AlLaZnO4 [Imma, orthorhombic]
functional: ML-HSE06 hybrid DFT
estimated VBM–CBM gap: 3.86 eV

BaCaPrBiO$_6$ [P-1, no. 2]
functional: ML-HSE06 hybrid DFT
remark: 4f levels left out
estimated VBM–CBM gap: 3.57 eV

In$_5$C$_{36}$O$_5$ [Cm, no. 8]
functional: ML-HSE06 hybrid DFT
estimated VBM–CBM gap: 0.00 eV

Ta3Al2Ag11Te12S4 [P21/m]
functional: ML-HSE06 hybrid DFT
estimated VBM–CBM gap: 1.27 eV

Mn$_2$In$_8$Bi$_4$IrS$_{22}$ [C2/c, no. 15]
functional: ML-HSE06 hybrid DFT
estimated VBM–CBM gap: 1.63 eV

AsP$_3$O$_9$ [Cc, no. 9]
functional: ML-HSE06 hybrid DFT
estimated VBM–CBM gap: 6.48 eV

CaNpZnC$_3$O$_{11}$ [Pcca, no. 54]
functional: ML-HSE06 hybrid DFT
estimated VBM–CBM gap: 3.71 eV

Ca$_2$LuBi$_3$ [P-3m1, no. 164]
functional: ML-HSE06 hybrid DFT
estimated VBM–CBM gap: 0.00 eV

Cr$_3$Mn$_3$B$_8$ [Pmm2, no. 25]
functional: ML-HSE06 hybrid DFT
estimated VBM–CBM gap: 0.00 eV

ScMoN$_3$ [P1, no. 1]
functional: an ML model of an optimally tuned hybrid with spin-orbit coupling
estimated VBM–CBM gap: 1.78 eV

Sc3PO7 [C2221]
functional: ML-HSE06 hybrid DFT
estimated VBM–CBM gap: 5.55 eV

La$_3$Au$_6$Ge$_2$Si [P-3m1, no. 164]
functional: ML-HSE06 hybrid DFT
estimated VBM–CBM gap: 0.00 eV

C$_{15}$H$_{12}$N$_2$O$_4$Mo [P-1, no. 2]
functional: ML-HSE06 hybrid DFT
estimated VBM–CBM gap: 3.06 eV

Tl$_{14}$Sn$_4$TeSe$_{14}$ [Pmna, no. 53]
functional: ML-HSE06 hybrid DFT
estimated VBM–CBM gap: 1.27 eV

AsP$_2$ [C2/m, no. 12]
functional: ML-HSE06 hybrid DFT
estimated VBM–CBM gap: 0.61 eV

Mg$_7$Ag$_7$Pb$_2$F$_{24}$ [Cm, no. 8]
functional: ML-HSE06 hybrid DFT
estimated VBM–CBM gap: 0.44 eV

CoW$_{18}$S$_{35}$ [P3m1, no. 156]
functional: ML-HSE06 hybrid DFT
estimated VBM–CBM gap: 0.25 eV

NiBeO$_2$ [Pna2$_1$, no. 33]
functional: ML-DD-r²SCANH with spin-orbit coupling
estimated VBM–CBM gap: 4.60 eV

phosphorus pentoxide (P$_2$O$_5$) [I4/mmm, no. 139]
functional: ML-HSE06 hybrid DFT
estimated VBM–CBM gap: 6.46 eV

C$_{14}$H$_{10}$Cl$_2$O$_2$ [P-1, no. 2]
functional: ML-G0W0 with spin-orbit coupling
estimated VBM–CBM gap: 4.91 eV

CSi$_3$O$_8$ [P2$_1$, no. 4]
functional: ML-HSE06 hybrid DFT
estimated VBM–CBM gap: 7.50 eV

Sr$_3$RhZn$_2$ [Pnma, no. 62]
functional: ML-HSE06 hybrid DFT
estimated VBM–CBM gap: 0.00 eV

Ga$_7$Al$_{24}$WO$_{32}$ [P1, no. 1]
functional: ML-HSE06 hybrid DFT
estimated VBM–CBM gap: 0.46 eV

ReCs2ICl5 [I4mm, tetragonal]
functional: ML-HSE06 hybrid DFT
estimated VBM–CBM gap: 2.83 eV

As$_2$P$_2$IrO$_{12}$ [P-1, no. 2]
functional: ML-HSE06 hybrid DFT
estimated VBM–CBM gap: 1.65 eV

CaPtS$_3$ [P3m1, no. 156]
functional: ML-HSE06 hybrid DFT
estimated VBM–CBM gap: 1.41 eV

Rb$_2$InHBr$_6$ [Cm, no. 8]
functional: ML-HSE06 hybrid DFT
estimated VBM–CBM gap: 3.46 eV

Rb$_2$HgTe$_2$ [Ibam, no. 72]
functional: ML-HSE06 hybrid DFT
estimated VBM–CBM gap: 2.00 eV

Mg$_4$ZrO$_6$ [R3, no. 146]
functional: ML-HSE06 hybrid DFT
estimated VBM–CBM gap: 6.02 eV

CsLiSnO$_3$ [Cmcm, no. 63]
functional: ML-DD-r²SCANH with spin-orbit coupling
estimated VBM–CBM gap: 5.70 eV

TlInCl2 [P213]
functional: ML-HSE06 hybrid DFT
estimated VBM–CBM gap: 2.74 eV

CdGeBi2 [I-42d]
functional: ML-HSE06 hybrid DFT
estimated VBM–CBM gap: 0.00 eV